Machine-learning estimates, not calculations

According to ML-estimated HSE06, the $\mathrm{B_{Al}}$–$\mathrm{Ta_{Al}}$ center in aluminum nitride has a binding energy of the complex ($\mathrm{B_{Al}}^{0}$ + $\mathrm{Ta_{Al}}^{2-}$ → ($\mathrm{B_{Al}}$–$\mathrm{Ta_{Al}}$)$^{2-}$, energy released on pairing) of 0.73 eV.
According to ML-predicted HSE06, Be on Si's site next to Sn on Si's site in α-quartz SiO2 in P3221 has a binding energy of the complex (n-type limit, E$_F$ = E$_c$, energy released on pairing) of -1.26 eV.
At the ML-estimated HSE06 level, interstitial C next to interstitial Na in C in Fd-3m shows a binding energy of the complex ($\mathrm{C_{i}}^{2-}$ + $\mathrm{Na_{i}}^{+}$ → ($\mathrm{C_{i}}$–$\mathrm{Na_{i}}$)$^{-}$, energy released on pairing) of 4.98 eV.
At the surrogate HSE06 level, the $\mathrm{Be_{i}}$–$\mathrm{F_{i}}$ center in ferroelectric orthorhombic hafnia shows a binding energy of the complex ($\mathrm{Be_{i}}^{2-}$ + $\mathrm{F_{i}}^{-}$ → ($\mathrm{Be_{i}}$–$\mathrm{F_{i}}$)$^{3-}$, energy released on pairing) of 0.23 eV.
At the ML-predicted HSE06 level, As on O's site next to interstitial C in wurtzite ZnO in P63mc shows a binding energy of the complex (neutral defects, energy released on pairing) of 1.47 eV.
According to ML-predicted HSE06, the $\mathrm{Cu_{Zr}}$–$\mathrm{Mn_{Zr}}$ center in m-zirconium dioxide has a binding energy of the complex ($\mathrm{Cu_{Zr}}^{2-}$ + $\mathrm{Mn_{Zr}}^{2-}$ → ($\mathrm{Cu_{Zr}}$–$\mathrm{Mn_{Zr}}$)$^{4-}$, energy released on pairing) of -0.23 eV.
According to ML-estimated HSE06, Al on Ga's site next to B on In's site in CuAu-I ordered InGaAs2 in P-4m2 (an ordered alloy) has a binding energy of the complex ($\mathrm{Al_{Ga}}^{0}$ + $\mathrm{B_{In}}^{0}$ → ($\mathrm{Al_{Ga}}$–$\mathrm{B_{In}}$)$^{0}$, energy released on pairing) of 0.01 eV.
At the ML-estimated HSE06 level, Lu on Zr's site next to interstitial Co in HfZrO4 in Pc (an ordered alloy) shows a binding energy of the complex ($\mathrm{Lu_{Zr}}^{-}$ + $\mathrm{Co_{i}}^{4+}$ → ($\mathrm{Lu_{Zr}}$–$\mathrm{Co_{i}}$)$^{3+}$, energy released on pairing) of 0.86 eV.
At the ML-estimated HSE06 level, As on O's site next to a vacancy of O in wurtzite BeO in P63mc shows a binding energy of the complex (neutral defects, energy released on pairing) of 2.33 eV.
According to ML-HSE06, interstitial Fe next to interstitial vanadium (V, which isn't a vacancy) in zinc-blende SiGe in F-43m (an ordered alloy) has a binding energy of the complex ($\mathrm{Fe_{i}}^{0}$ + $\mathrm{vanadium_{i}}^{0}$ → ($\mathrm{Fe_{i}}$–$\mathrm{vanadium_{i}}$)$^{0}$, energy released on pairing) of 0.58 eV.
At the surrogate HSE06 level, Se on O's site next to interstitial N in θ-Al2O3 in C2/m shows a binding energy of the complex ($\mathrm{Se_{O}}^{0}$ + $\mathrm{N_{i}}^{+}$ → ($\mathrm{Se_{O}}$–$\mathrm{N_{i}}$)$^{+}$, energy released on pairing) of 0.65 eV.
According to ML-predicted HSE06, the $\mathrm{Cl_{O}}$–$\mathrm{Cl_{O}}$ center in rutile germania in P4$_2$/mnm, no. 136 has a binding energy of the complex ($\mathrm{Cl_{O}}^{+}$ + $\mathrm{Cl_{O}}^{+}$ → ($\mathrm{Cl_{O}}$–$\mathrm{Cl_{O}}$)$^{2+}$, energy released on pairing) of -0.11 eV.